Calculated results with some random noise added

| crystal | space group | system | method | remark | result |
|---|---|---|---|---|---|
| alpha-Al2O3 | R-3c | Zr on Al's site | approximate DFT-HSE06 | - | E(0/-1) - E_VBM 7.36 eV |
| 2H-aluminum nitride | - | complex of a Li-for-Al substitution and a N vacancy | approximate DFT-HSE06 | - | E(+2/+1) - E_VBM 0.48 eV |
| 2H-MoS2 | P63/mmc | N on S's site next to W on Mo's site | approximate DFT-HSE06 | - | E(0/-1) - E_VBM -0.01 eV |
| monoclinic hafnia | - | complex of a Ba-for-Hf substitution and a S-for-O substitution | approximate DFT-HSE06 | - | E(+2/0) - E_VBM 2.6 eV |
| magnesia (MgO) | Fm-3m, cubic | complex of a B-for-Mg substitution and a B-for-Mg substitution | approximate DFT-HSE06 | - | E(0/-1) - E_VBM 5.93 eV |
| wurtzite gallium(III) nitride | - | complex of a F-for-N substitution and a S-for-N substitution | approximate DFT-HSE06 | - | E(+3/+1) - E_VBM 1.49 eV |
| α-quartz SiO2 | P3221 | Al on Si's site next to Mg on Si's site | approximate DFT-HSE06 | the host may rearrange around Al_Si–Mg_Si(0) | E(0/-1) - E_VBM 2.55 eV |
| zinc-blende indium(III) phosphide | F-43m, cubic | complex of a Se-for-P substitution and an In vacancy | approximate DFT-HSE06 | Se_P–v_In can rearrange into a lower defect | E(0/-1) - E_VBM 0.44 eV |
| zinc-blende gallium(III) arsenide | - | complex of a B-for-Ga substitution and an O-for-As substitution | approximate DFT-HSE06 | - | E(+1/-1) - E_VBM 0.7 eV |
| HZO (HfZrO4) | Pc, monoclinic | complex of a Ti-for-Hf substitution and H at an interstitial site, alloy in an ordered configuration | approximate DFT-HSE06 | - | E(+1/0) - E_VBM 3.04 eV |
| monoclinic zirconium dioxide | - | complex of a La-for-Zr substitution and a Mg-for-Zr substitution | approximate DFT-HSE06 | the host may rearrange around La_Zr–Mg_Zr(-1) | E(-1/-3) - E_VBM 1.85 eV |
| 4H-silicon carbide | - | complex of a Be-for-Si substitution and a Sc-for-Si substitution | approximate DFT-HSE06 | Be_Si–Sc_Si can rearrange into a lower defect | E(-1/-2) - E_VBM 1.06 eV |
| h-boron nitride | P63/mmc, hexagonal | complex of an Al-for-B substitution and a C-for-B substitution | approximate DFT-HSE06 | - | E(+1/0) - E_VBM 4.13 eV |
| diamond cubic silicon | - | complex of substitutional Sb and N at an interstitial site | approximate DFT-HSE06 | - | E(+1/0) - E_VBM 0.03 eV |
| β-silicon nitride | - | complex of a Ge-for-Si substitution and a Mg-for-Si substitution | approximate DFT-HSE06 | Ge_Si–Mg_Si(-2) is lower with its parts further apart | E(-1/-2) - E_VBM 2.01 eV |
| hexagonal lanthana | P-3m1, trigonal | complex of a Ge-for-La substitution and a native O interstitial | approximate DFT-HSE06 | - | E(+3/+2) - E_VBM 0.81 eV |